Output of a DFT surrogate for possibly hypothetical materials.

* Mn2GeB2 in Cmmm: ML-r²SCAN, quasi-harmonic to first order r²SCAN orientation-averaged coefficient of linear thermal expansion at 300 K 14 ×10⁻⁶ K⁻¹
* amorphous Sb66Al34 oxide: ML-r2SCAN (remark: a learned potential made the glass) form. energy -2.2 eV per atom